Throughout this document, values are a machine-learned model's estimates of what the named functional would produce, not calculations or measurements. Some random noise has been added.

For the Tl(0001)/Fe2P-type Pd2Si(0001) interface with an amount of O equivalent to 1 ML (remark: not checked against measurements), the interfacial work of separation at the surrogate r2SCAN level of theory is about 0.9 J/m².
What does surrogate r2SCAN give for the dopant segregation energy (positive if the dopant prefers the semiconductor interior to every interface site) of a single C interstitial at the SiGe(001) face beneath a layer of Hf (remark: an idealized interface)? -3.1 eV.
Next is the Bi3V cluster in germanium, where surrogate HSE06 puts the total neutral-cluster binding energy at about 4.86 eV.
For one Ga atom in place of a host Si atom at the Si(001) face beneath a layer of Gd (remark: an idealized interface), the minimum segregation energy (interface minus semiconductor interior, at the most favourable site) expected from surrogate r2SCAN is about -1.0 eV.
Surrogate r2SCAN | an interstitial Pt atom sitting between the amorphous La0.8Si0.2O1.6 film and the Si(001) surface (remark: an idealized interface; a learned potential made the glass) | interfacial segregation energy | about -0.90 eV
The surrogate r2SCAN+rVV10 functional places the impurity-modified work of separation for a layer of Ir(111) on a substrate of RuB2(110) (ruthenium diboride structure) with a sheet density of 7.6e14 F atoms per cm² sandwiched between them (remark: this method has passed no lab check, and failed one on pairs that react) at 0.4 J/m².
Question: For the Cu3Au(111)/rutile-type IrO2(110) interface with S at 0.25 monolayer coverage (remark: not checked against measurements), what is the relaxed adhesion energy (work per area to split the interface, minimized over which surface keeps the impurity) in surrogate r2SCAN? Answer: about 1.12 J/m².
In the surrogate HSE06 description of substitutional Te immediately neighbouring one Si atom in place of a host Ge atom in germanium, the pair dissociation energy (energy needed to split the neutral pair into isolated neutral defects) is 0.6 eV.
For the Mo(110)/ε-TaN-type TaN(11-20) junction incorporating B impurities at 2.6e14 cm⁻² (remark: this method has passed no lab check, and failed one on pairs that react), the film-substrate work of separation (including relaxation, with the impurity remaining on the surface where it is more stable) at the surrogate r2SCAN+rVV10 level of theory is about 2.70 J/m2.
The interfacial work of separation that surrogate r2SCAN assigns to Rh(001) on CaF2(111) (fluorite structure) with O at a dose of 2.0e14 cm^-2 between them (remark: not checked against measurements) is 0.3 J/m².
Surrogate r2SCAN predicts the work of separation (relaxed, with the impurity staying on whichever surface gives the lower energy) for Na(110) on TaB(111) (CrB structure) with 1.20 ML of N between them (remark: not checked against measurements) to be about 1.9 J/m2.
Modelling Sc at a site normally held by Zr as a nearest neighbour of the Cu-on-Zr substitution in zircon, ZrSiO4 with surrogate HSE06, one finds that the complex binding energy (sum of the two neutral formation energies minus that of the neutral pair) is 0.2 eV.
The value we adopt for the surrogate HSE06 complex binding energy (sum of the two neutral formation energies minus that of the neutral pair) of interstitial W next to Br occupying one S site in bulk 2H-WS2 is -0.1 eV.
